{"compound": "Zr2MoO7", "space_group": "P21", "system": "Sc on Mo's site", "method": "ML-hybrid DFT (HSE06)", "remark": "further charges may be stable", "trap level E_t − E_v (0/-) [eV]": 1.5}
{"compound": "hexagonal AlN", "space_group": "#186", "system": "Mg replacing Al", "method": "ML-r2SCAN with HSE06 band edges", "remark": "further charges may be stable", "trap level E_t − E_v (0/-) [eV]": 1.0}
{"compound": "GaSe", "space_group": "P-6m2", "system": "Br on Se's site", "method": "ML-hybrid DFT (HSE06)", "remark": "further charges may be stable", "trap level E_t − E_v (0/-) [eV]": 1.4}
{"compound": "orthorhombic ordered Mg₀.₇₅Cd₀.₂₅S", "space_group": "#31", "system": "N replacing S", "method": "ML-hybrid DFT (HSE06)", "remark": "further charges may be stable", "trap level E_t − E_v (0/-) [eV]": 1.2}
{"compound": "hexagonal In₂SrP₂", "space_group": "#194", "system": "C replacing P", "method": "ML-r2SCAN+rVV10 with HSE06 band edges", "remark": "further charges may be stable", "trap level E_t − E_v (0/-) [eV]": 0.0}
{"compound": "hexagonal MoS₂", "space_group": "#194", "system": "Cl replacing S", "method": "ML-DFT (r2SCAN)", "remark": "further charges may be stable", "trap level E_t − E_v (0/-) [eV]": 1.4}
{"compound": "ScSbTe3", "space_group": "Pnma", "system": "Sn on Sb's site", "method": "ML-DD-RSH-CAM", "remark": "further charges may be stable", "trap level E_t − E_v (0/-) [eV]": 0.0}
{"compound": "monoclinic Pu₂CeNa₃Se₆", "space_group": "#12", "system": "Se on the Pu site", "method": "ML-r2SCAN+rVV10 with HSE06 band edges", "remark": "further charges may be stable", "trap level E_t − E_v (0/-) [eV]": 1.0}
{"compound": "SrSi7N10", "space_group": "Pc", "system": "Mg on Sr's site", "method": "ML-DD-RSH-CAM", "remark": "further charges may be stable", "trap level E_t − E_v (0/-) [eV]": 5.1}
{"compound": "trigonal Zn₂Sr₂O₂SeS", "space_group": "#156", "system": "Sb replacing S", "method": "ML-DD-RSH-CAM", "remark": "further charges may be stable", "trap level E_t − E_v (0/-) [eV]": 2.0}
{"compound": "CsMg2(BO3)Cl2", "space_group": "R32", "system": "Cl vacancy", "method": "ML-DD-RSH-CAM", "remark": "further charges may be stable", "trap level E_t − E_v (0/-) [eV]": 7.7}
{"compound": "KYW2O8", "space_group": "C2/c", "system": "interstitial K", "method": "ML-DD-RSH-CAM", "remark": "further charges may be stable", "trap level E_t − E_v (0/-) [eV]": 6.0}
{"compound": "Bi2P4O13", "space_group": "C2/c", "system": "O vacancy", "method": "ML-r2SCAN with HSE06 band edges", "remark": "further charges may be stable", "trap level E_t − E_v (0/-) [eV]": 5.1}
{"compound": "orthorhombic CuKS", "space_group": "#62", "system": "H interstitial", "method": "ML-hybrid DFT (HSE06)", "remark": "further charges may be stable", "trap level E_t − E_v (0/-) [eV]": 1.8}
{"compound": "hexagonal MgRbF₃", "space_group": "#194", "system": "Li replacing Mg", "method": "ML-DD-RSH-CAM", "remark": "further charges may be stable", "trap level E_t − E_v (0/-) [eV]": 4.1}
{"compound": "Bi2Si2O7", "space_group": "C2/m", "system": "N on O's site", "method": "ML-r2SCAN with HSE06 band edges", "remark": "further charges may be stable", "trap level E_t − E_v (0/-) [eV]": 1.0}
{"compound": "rhombohedral ordered In₀.₅Al₀.₅Sb", "space_group": "#160", "system": "Mg replacing Al", "method": "ML-r2SCAN+rVV10 with HSE06 band edges", "remark": "further charges may be stable", "trap level E_t − E_v (0/-) [eV]": 0.0}
{"compound": "monoclinic HfO₂", "space_group": "#14", "system": "Nb replacing Hf", "method": "ML-PBE0", "remark": "further charges may be stable", "trap level E_t − E_v (0/-) [eV]": 4.7}
{"compound": "BeTe", "space_group": "F-43m", "system": "Bi on Te's site", "method": "ML-hybrid DFT (HSE06)", "remark": "further charges may be stable", "trap level E_t − E_v (0/-) [eV]": 0.8}
{"compound": "monoclinic CaSb₂F₈", "space_group": "#5", "system": "S replacing F", "method": "ML-r2SCAN+rVV10 with HSE06 band edges", "remark": "further charges may be stable", "trap level E_t − E_v (0/-) [eV]": 2.4}
{"compound": "Ba2LaSbO6", "space_group": "R-3", "system": "S on Sb's site", "method": "ML-hybrid DFT (HSE06)", "remark": "further charges may be stable", "trap level E_t − E_v (0/-) [eV]": 2.3}
{"compound": "hexagonal Nb₂Ba₄O₉", "space_group": "#176", "system": "Cl replacing O", "method": "ML-DD-RSH-CAM", "remark": "further charges may be stable", "trap level E_t − E_v (0/-) [eV]": 5.3}
{"compound": "monoclinic Cd₂Mg₂Te₃S", "space_group": "#5", "system": "Mg vacancy", "method": "ML-DD-RSH-CAM", "remark": "further charges may be stable", "trap level E_t − E_v (0/-) [eV]": 1.1}
{"compound": "tetragonal ordered Ga₀.₅Al₀.₅N", "space_group": "#122", "system": "O replacing N", "method": "ML-hybrid DFT (HSE06)", "remark": "further charges may be stable", "trap level E_t − E_v (0/-) [eV]": 4.3}
{"compound": "monoclinic Mo₃SrO₁₀", "space_group": "#14", "system": "Nb replacing Mo", "method": "ML-hybrid DFT (HSE06)", "remark": "further charges may be stable", "trap level E_t − E_v (0/-) [eV]": 1.5}
{"compound": "monoclinic Sc₂Se₃", "space_group": "#9", "system": "N replacing Se", "method": "ML-hybrid DFT (HSE06)", "remark": "further charges may be stable", "trap level E_t − E_v (0/-) [eV]": 0.0}
{"compound": "rhombohedral MoSe₂", "space_group": "#160", "system": "Fe replacing Mo", "method": "ML-hybrid DFT (HSE06)", "remark": "further charges may be stable", "trap level E_t − E_v (0/-) [eV]": 0.5}
{"compound": "Al4SnSe7", "space_group": "Pc", "system": "Fe on Al's site", "method": "ML-r2SCAN+rVV10 with HSE06 band edges", "remark": "further charges may be stable", "trap level E_t − E_v (0/-) [eV]": 1.4}
{"compound": "MgF2", "space_group": "Pnma", "system": "Cr on Mg's site", "method": "ML-DD-RSH-CAM", "remark": "further charges may be stable", "trap level E_t − E_v (0/-) [eV]": 9.3}
{"compound": "orthorhombic Ge₂ON₂", "space_group": "#36", "system": "N self-interstitial", "method": "ML-r2SCAN with HSE06 band edges", "remark": "further charges may be stable", "trap level E_t − E_v (0/-) [eV]": 3.0}
{"compound": "monoclinic ReLi₅O₆", "space_group": "#12", "system": "B replacing Re", "method": "ML-r2SCAN with HSE06 band edges", "remark": "further charges may be stable", "trap level E_t − E_v (0/-) [eV]": 1.7}
{"compound": "Cd2TeSe", "space_group": "Cm", "system": "Sb on Te's site", "method": "ML-r2SCAN+rVV10 with HSE06 band edges", "remark": "further charges may be stable", "trap level E_t − E_v (0/-) [eV]": 0.5}